crystal & symmetry & method & reflectivity (550 nm) [%] \\
\hline
Hf$_{3}$Cu$_{3}$Pd$_{5}$Au & P$\bar{3}$m1, trigonal & ML-DFT (r2SCAN) & 45.7 \\
HfThAsP & P63mc & ML-DFT (r2SCAN) & 35.7 \\
Y$_{5}$Rh$_{4}$Ge$_{10}$ & P4/mbm, tetragonal & ML-DFT (r2SCAN) & 48.0 \\
Mn$_{3}$Pd$_{4}$Hf & I4/mmm, tetragonal & ML-DFT (r2SCAN) & 53.9 \\
Y4Te3Se & R-3m & ML-r2SCAN+rVV10 & 33.5 \\
Mg2Pd3Au2 & C2/m & ML-DFT (r2SCAN) & 56.2 \\
MgRu$_{6}$Si$_{4}$ & P$\bar{6}$m2, hexagonal & ML-DFT (r2SCAN) & 51.5 \\
Ba3YAl6In8Ge2 & P21/m & ML-DFT (r2SCAN) & 62.2 \\
TiNbCrIr & F$\bar{4}$3m, cubic & ML-DFT (r2SCAN) & 64.4 \\
SrZnIr$_{2}$Si$_{2}$ & P4mm, tetragonal & ML-DFT (r2SCAN) & 46.5 \\
Y$_{12}$Te$_{2}$As$_{2}$P$_{4}$S$_{3}$ & Cmc2$_{1}$, orthorhombic & ML-r2SCAN+rVV10 & 21.7 \\
ScSrSb$_{2}$ & Pmc2$_{1}$, orthorhombic & ML-DFT (r2SCAN) & 39.2 \\
Ni$_{6}$PdBi & P4/mmm, tetragonal & ML-DFT (r2SCAN) & 63.6 \\
SrZnSi$_{2}$ & Cmcm, orthorhombic & ML-DFT (r2SCAN) & 46.6 \\
La$_{2}$Ni$_{3}$Pd$_{3}$ & P$\bar{6}$2m, hexagonal & ML-DFT (r2SCAN) & 52.8 \\
Nb$_{3}$Cu$_{10}$Ir$_{5}$ & P4/mmm, tetragonal & ML-DFT (r2SCAN) & 60.2 \\
Y$_{2}$RhPt$_{3}$In$_{2}$ & P3m1, trigonal & ML-DFT (r2SCAN) & 53.4 \\
Sc$_{6}$Se$_{5}$S & C2/m, monoclinic & ML-DFT (r2SCAN) & 41.7 \\
Mg$_{12}$Nb$_{2}$Cr$_{3}$In$_{3}$Co$_{10}$ & R3m, rhombohedral & ML-DFT (r2SCAN) & 58.2 \\
Y$_{3}$IrGa$_{3}$ & C2/m, monoclinic & ML-DFT (r2SCAN) & 45.6 \\
Bi$_{3}$P$_{2}$Te & I4/mmm, tetragonal & ML-DFT (r2SCAN) & 78.8 \\
AgVMoNi & P4mm, tetragonal & ML-DFT (r2SCAN) & 61.5 \\
Ca$_{6}$Au$_{2}$P & P2$_{1}$/c, monoclinic & ML-DFT (r2SCAN) & 45.9 \\
LaMg$_{4}$Zr$_{12}$In$_{3}$Ga$_{2}$ & Pm, monoclinic & ML-DFT (r2SCAN) & 53.9 \\